{"formula": "Tl₂MgF₈", "sg": "C2/m, #12", "xc": "ML-r2SCAN+rVV10", "electron effective mass m* [m_e]": 0.53}
{"formula": "Hf2V3Co", "sg": "P63/mmc", "xc": "ML-r2SCAN meta-GGA", "estimated band-gap energy [eV]": 0.00}
{"formula": "PbTiO₃/PbZr₀.₂₅Ti₀.₇₅O₃ grown on BiScO₃(001)", "xc": "an ML model of a dielectric-dependent hybrid + spin-orbit coupling", "remark": "this method failed a lab check", "valence-band edge of the first layer above that of the second layer [eV]": 0.11}
{"formula": "amorphous SiO2/HfO2 with an oxide layer of 50% Ga and 50% Sc", "xc": "ML-r2SCAN meta-GGA", "remark": "a learned potential made the glass; this method failed a lab check; the HfO2 is largely crystalline", "Vth change [V]": -0.034}